According to ML-r2SCAN meta-GGA, BaSiSeO6 (P-31c) (temp. 300 K) has a lattice contribution to thermal conductivity in the isotopically pure limit of 10.0 W/m·K. According to ML-r²SCAN+rVV10, a-Ta16.9Al9Bi7.3O66.8 (remark: a learned potential made the glass) has a ρ of 7.09 g/cc. According to ML-HSE06 hybrid DFT, CsNa3I3Cl (Cc) has an estimated energy gap of 4.77 eV. At the ML-r2SCAN meta-GGA level, Ga2GeSe4 (Cccm) shows a hole effective mass m_p* of 0.57 m0. At the ML-r²SCAN+U level, ScTiVO4 (Immm) (temp. 300 K) shows a lattice contribution to thermal conductivity in the isotopically pure limit of 16.7 W/m·K. At the ML-r2SCAN meta-GGA level, LaAsRuO6 (Cmcm) shows an electron effective mass of 8.0 m0. At the ML-r2SCAN meta-GGA level, the AlSi2(001) surface (I4/mmm) shows an OOH adsorption energy (r2SCAN) of 2.89 eV. At the ML-HSE06 hybrid DFT level, the Ru2SiO7(31-1) surface (C2/c) (from the bulk band edges) shows an IP of 8.10 eV. At the ML-r2SCAN meta-GGA level, Co2Ge4PdRu2Pt2 (R3m) shows an intraband plasma frequency of 3.71 eV. According to ML-HSE06 + spin-orbit coupling, In0.875Ga0.125As/In0.25Al0.75As0.25Sb0.75 on InAs0.6875P0.3125(001) (remark: this method failed a lab check) has a barrier height for electrons going from In0.875Ga0.125As to In0.25Al0.75As0.25Sb0.75 of 1.31 eV. According to ML-r²SCAN+rVV10, amorphous Ca91Sr9 oxynitride with 6% N (remark: a learned potential made the glass) has a tensile modulus of 66 GPa. According to ML-r2SCAN meta-GGA, Ti9Nb2Al3Fe3Pd4 (P-42m) has an estimated energy gap of 0.00 eV. According to ML-r²SCAN+rVV10 with HSE06 band edges, an Ag(110)/SrCaGe(100) stack (remark: this method failed a lab check) has a Schottky barrier to the conduction band of 0.51 eV. According to ML-r2SCAN meta-GGA, Li2MoO4 (R-3) (temp. 300 K) has a lattice contribution to thermal conductivity in the isotopically pure limit of 3.3 W/m·K. According to ML-r²SCAN+U, Ta and Se on each other's sites in TaSe3O8 (Cm) (charge: 0) has an energy cost of swapping two nearby atoms of 1.55 eV. At the ML-r2SCAN meta-GGA level, TiSc2 (P3m1) shows a direction-averaged coefficient of linear thermal expansion (CLTE) at 300 K of 9.4 10⁻⁶/K. According to ML-PBE0, MgB2O4 (Fd-3m) has a high-frequency dielectric constant of 2.80. At the ML-r2SCAN meta-GGA level, the NaLiMg3O4(010) surface (Cm) shows a surface energy γ of 1.32 J/m2. According to ML-r²SCAN+rVV10, amorphous Ti67Zr20Zn13 oxide (remark: a learned potential made the glass) has a ρ of 4.47 g/cc. At the ML-r²SCAN+rVV10 with HSE06 band edges level, the Sn(In) defect in In2GeSe (I-42d) (at the defect's most favorable μ limit) (remark: further charges may be stable) shows a defect formation energy E^f for a mid-gap Fermi level of 0.25 eV. At the ML-r2SCAN meta-GGA level, amorphous germanium-arsenic-sulfur (7 at.% Ge, 50 at.% As and 43 at.% S) (remark: a learned potential made the glass) shows a DC dielectric constant of 9.8. According to ML-r²SCAN+rVV10, amorphous zirconium-carbon-hydrogen (64 at.% Zr, 15 at.% C and 21 at.% H, density 2.251 g/cm³) (remark: a learned potential made the glass) has a tensile modulus of 106 GPa. At the ML-HSE06 + spin-orbit coupling level, the ZnCdSe (Zn content 56.25%)/ZnMgSe (Zn content 25%) interface, coherently strained to (001)-oriented Zn0.75Cd0.25Se (remark: this method failed a lab check) shows a barrier height for electrons going from Zn0.5625Cd0.4375Se to Zn0.25Mg0.75Se of 0.70 eV. At the ML-r²SCAN+rVV10 level, Cs2BaLi2Al2Cl12 (Pc) shows an electron effective mass of 0.49 m0.